Machine-learning estimates, not calculations

TeO$_{3}$ (10-11)/MgMoN$_{2}$ (0001) interface; estimated r2SCAN+rVV10; work of separation per unit area: 4.42 J m-2
hexagonal YSi$_{2}$ (11-20)/β-Co (100) interface; estimated r2SCAN+rVV10; work of separation per unit area: 3.42 J m-2
La(111) on B-ended MgB2(0001) (aluminium diboride structure); estimated r2SCAN+rVV10 (remark: this method has passed no lab check, and failed one on pairs that react); interface separation energy: 4.39 J m-2
P3121 IrGe4(10-10) on Pmn21 Cu2MgSiSe4(010); estimated r2SCAN+rVV10 (remark: this method failed a lab check: work of separation); work of separation per unit area: 0.87 J m-2
Ni$_{3}$Se$_{2}$ (01-12)/Cu$_{2}$HgSiTe$_{4}$ (001) interface; estimated r2SCAN+rVV10 (remark: this method failed a lab check: work of separation); work of separation per unit area: 0.42 J m-2
Al (111)–LiCl (110) interface; estimated r2SCAN+rVV10 (remark: this method failed a lab check: a work of adhesion's change between two substrates); interface separation energy: 0.28 J m-2
Mo (110)/CuSe$_{2}$ (010) interface; estimated r2SCAN+rVV10; work of separation per unit area: 3.32 J m-2
MoP (10-10)/Cu$_{2}$CdGeS$_{4}$ (110) interface; estimated r2SCAN+rVV10 (remark: this method failed a lab check: work of separation); work of separation per unit area: 0.79 J m-2
ZrW$_{2}$ (111)/Cu (111) interface; estimated r2SCAN+rVV10; work of separation per unit area: 4.17 J m-2
Nb$_{2}$C (100)/RuSb$_{2}$ (010) interface; estimated r2SCAN+rVV10 (remark: this method failed a lab check: work of separation); work of separation per unit area: 2.37 J m-2
FeNi$_{3}$ (110)/cubic PbTiO$_{3}$ (110) interface; estimated r2SCAN+rVV10 (remark: this method failed a lab check: work of separation); work of separation per unit area: 1.88 J m-2
BeF$_{2}$ (10-11)/Al$_{4}$C$_{3}$ (0001) interface; estimated r2SCAN+rVV10; work of separation per unit area: 0.64 J m-2
TiIr$_{3}$ (111)/Cu$_{2}$GeTe$_{3}$ (121) interface; estimated r2SCAN+rVV10; work of separation per unit area: 2.65 J m-2
CuAlS$_{2}$ (110)/KCl (110) interface; estimated r2SCAN+rVV10; work of separation per unit area: 0.46 J m-2
NbC (100)/AuSn$_{4}$ (110) interface; estimated r2SCAN+rVV10; work of separation per unit area: 0.98 J m-2
Ag (111)/KSnAs (10-10) interface; estimated r2SCAN+rVV10 (remark: this method failed a lab check: work of separation); work of separation per unit area: 0.82 J m-2